These calculated values have been blurred a little, so none is exact.

The approximate r²SCAN+rVV10 with HSE06 band edges prediction for the conduction offset (film less substrate) of I-4 ZnAl2Te4(100) on F-43m GaP(100) is about -0.3 eV.
The value we adopt for the approximate r²SCAN+rVV10 with HSE06 band edges conduction offset (film less substrate) of Cu3VS4(110) on top of cubic cadmium selenide (110) is about 0.89 eV.
The approximate r²SCAN+rVV10 with HSE06 band edges number for the conduction offset (film less substrate) of Fm-3m PbTe(100) on R-3m ScAlCO(01-12) is -1.42 eV.
The short answer is that the approximate r²SCAN+rVV10 with HSE06 band edges conduction offset (film less substrate) for zirconium trisulfide (001) on top of molybdenum trioxide (100) is about 1.96 eV.
Entry for neodymium diselenide (100) on top of orthorhombic perovskite barium titanate (100) (remark: 4f levels left out): approximate r²SCAN+rVV10 with HSE06 band edges conduction offset (film less substrate) = -1.71 eV.
Modelling aluminum fluoride (10-11) on top of Ba3As2O8(0001) with approximate r²SCAN+rVV10 with HSE06 band edges, one finds that the conduction offset (film less substrate) is -3.8 eV.
With approximate r²SCAN+rVV10 with HSE06 band edges, the conduction offset (film less substrate) for yttrium scandate (100) on top of copper tantalum sulfide (110) is about 2.20 eV.
Note that the approximate r²SCAN+rVV10 with HSE06 band edges conduction offset (film less substrate) for Bi2MoO6(100) on top of barium oxide (100) is -0.94 eV.
Entry for strontium manganite (100) on top of Ga2AsP(001) [zincblende (100)]: approximate r²SCAN+rVV10 with HSE06 band edges conduction offset (film less substrate) = -1.41 eV.
The approximate r²SCAN+rVV10 with HSE06 band edges prediction for the conduction offset (film less substrate) of Bi2Se3O10(110) on top of yttrium oxyfluoride (01-12) is about -1.25 eV.
Our approximate r²SCAN+rVV10 with HSE06 band edges estimate of the conduction offset (film less substrate) for GST(0001) on top of indium arsenide (111)A is 0.0 eV.
We consider arsenic triselenide (010) on top of ScNiBi(110), for which the approximate r²SCAN+rVV10 with HSE06 band edges conduction offset (film less substrate) is 0.55 eV.
With the approximate r²SCAN+rVV10 with HSE06 band edges functional, the conduction offset (film less substrate) for Cu2HgSiTe4(110) on top of ScAlN2(110) [wurtzite (10-10)] works out to about -2.71 eV.
For triclinic HZO(001) [baddeleyite (001)] on top of barium hexafluorotitanate (10-10), the conduction offset (film less substrate) expected from approximate r²SCAN+rVV10 with HSE06 band edges is about 1.5 eV.
The approximate r²SCAN+rVV10 with HSE06 band edges prediction for the conduction offset (film less substrate) of aluminum nitride (0001)A on top of tungsten disulfide (0001) is 3.93 eV.
